Estimates, from a fitted model

Columns: ML-estimated lattice constant a [angstroms]; ML-estimated bulk modulus [GPa]; ML-estimated volume per atom [Å³]
LiCd2Te (Fm-3m) = 6.80 37 24.6
LiFeSb (P4/nmm, no. 129) = 4.055 48 17.71
Sr8Ga24.88Si21.12 (Pm-3n) = 6.80 70 21.0
cubic NdRh2.92Os0.08B (Pm-3m, #221) = 4.214 170 14.87
Cs$_2$RuI$_6$ (Fm$\bar{3}$m, no. 225) = 11.20 12 41.1
Ge$_{0.97}$Ti$_{0.02}$Bi$_{0.016}$Sb$_{0.004}$Te (R3m, no. 160) = 4.649 36 27.4
SrNd2FeO5 (P4/mbm) = 7.34 130 14.02
AgVS$_2$ (P6$_3$/mmc, no. 194) = 3.419 80 16.93
CaRhAl$_4$Si$_2$ (P4/mmm, no. 123) = 4.307 90 17.75
Al$_{0.9}$Ga$_{0.1}$ (Fm$\bar{3}$m, no. 225) = 8.21 77 16.80
TiCoSb0.4Sn0.6 (F-43m) = 5.998 130 17.27
Ba$_2$BrF$_3$ (P$\bar{3}$m1, no. 164) = 4.404 50 21.8
Cr$_{0.08}$Rh$_{0.92}$ (Fm$\bar{3}$m, no. 225) = 6.38 260 13.71
Sr$_3$LaP$_3$O$_{12}$ (R$\bar{3}$m, no. 166) = 8.59 100 13.35
EuMg2As2 (P-3m1) = 4.396 49 24.5
HN2Sb (R-3m) = 5.089 42 12.78
TiZn$_{22}$ (Fd$\bar{3}$m, no. 227) = 8.71 90 15.10
PrPt$_4$Sb$_{12}$ (Im$\bar{3}$, no. 204) = 9.65 100 24.9
Li$_{2.95}$K$_{0.05}$WAgO$_4$ (P4/nmm, no. 129) = 6.133 65 11.88
AsRuPd (P-62m) = 6.88 180 14.61
Mg$_2$Ir$_5$ZnP$_2$ (P4/mbm, no. 127) = 8.49 200 13.97
Ce1 Mn2 Mo1 O6 (R3) = 5.747 130 12.21
Ga$_2$Ni$_3$B (P4$_3$32, no. 212) = 7.27 180 11.10
Cs$_2$NaB$_3$Cl$_{12}$ (R$\bar{3}$m, no. 166) = 9.49 10 28.3